Estimates for ideal, clean interfaces

With estimated r2SCAN+rVV10, we obtain for MgCN2(01-12) deposited on SnO2(100) a work of separation of 0.6 J/m². With estimated r2SCAN+rVV10, we obtain for Sr3SiO(100) deposited on rhombohedral BaTiO3(11-20) a work of separation of 1 J/m². With estimated r2SCAN+rVV10, we obtain for PdGe(011) deposited on PaN(111) a work of separation of 3.5 J/m². Calculations on Fm-3m NbN(100) on P21/c LaTaO4(100) with estimated r2SCAN+rVV10 (remark: this method failed a lab check: work of separation) yield a work of separation of 1.1 J/m². Calculations on NiMnSb(100) deposited on AlB2-type YSi2(11-20) with estimated r2SCAN+rVV10 yield a work of separation of 2.7 J/m². With estimated r2SCAN+rVV10, we obtain for cubic HfO2(110) deposited on LaYO3(100) a work of separation of 2.3 J/m². Calculations on Nb(100) deposited on BaGeF6(10-10) with estimated r2SCAN+rVV10 (remark: this method failed a lab check: work of separation) yield a work of separation of 1.1 J/m². Calculations on CoPt(001) deposited on Sr2ZnN2(110) with estimated r2SCAN+rVV10 (remark: this method failed a lab check: work of separation) yield a work of separation of 2.3 J/m². Calculations on Rh(110) deposited on RbDyO2(0001) with estimated r2SCAN+rVV10 (remark: this method failed a lab check: work of separation) yield a work of separation of 0.6 J/m². With estimated r2SCAN+rVV10, we obtain for Ti2Se(010) deposited on Na2S(111) (remark: this method failed a lab check: work of separation) a work of separation of 0.8 J/m². Calculations on MnBi(10-10) deposited on Ir2Si(010) with estimated r2SCAN+rVV10 yield a work of separation of 2.4 J/m². With estimated r2SCAN+rVV10, we obtain for HfS3(001) deposited on RuP2(010) a work of separation of 0.4 J/m². With estimated r2SCAN+rVV10, we obtain for Pt2B(10-10) deposited on NaNO3(0001) (remark: this method failed a lab check: work of separation) a work of separation of 0.5 J/m². With estimated r2SCAN+rVV10, we obtain for C2/m CoGe(001) on P63mc GaN(11-20) (remark: this method failed a lab check: work of separation) a work of separation of 2.3 J/m². With estimated r2SCAN+rVV10, we obtain for hexagonal Co(10-10) deposited on K2O(111) (remark: this method failed a lab check: work of separation) a work of separation of 0.7 J/m². Calculations on SrPd5(11-21) deposited on Nb3S4(10-10) with estimated r2SCAN+rVV10 yield a work of separation of 2 J/m². With estimated r2SCAN+rVV10, we obtain for C2/c LuNbO4(010) on P63mc InN(10-10) a work of separation of 0.8 J/m². Calculations on Pnnm PtGe2(010) on C2/m Ga2O3(100) with estimated r2SCAN+rVV10 (remark: this method failed a lab check: work of separation) yield a work of separation of 0.9 J/m². Calculations on PtIn2(110) deposited on CuAlS2(110) with estimated r2SCAN+rVV10 (remark: this method failed a lab check: work of separation) yield a work of separation of 0.8 J/m². With estimated r2SCAN+rVV10, we obtain for Pd(100) deposited on CaHI(001) (remark: this method failed a lab check: work of separation) a work of separation of 0.8 J/m². Calculations on Nb5Se4(110) deposited on TiS2(0001) with estimated r2SCAN+rVV10 (remark: this method failed a lab check: work of separation) yield a work of separation of 0.8 J/m². With estimated r2SCAN+rVV10, we obtain for I4/mcm SrS2(100) on R-3m Sb2Te2Se(0001) a work of separation of 0.4 J/m². With estimated r2SCAN+rVV10, we obtain for Ni3P(110) deposited on Ti2O3(0001) a work of separation of 2.1 J/m². With estimated r2SCAN+rVV10, we obtain for ScPt(110) deposited on Ta(100) a work of separation of 3.3 J/m².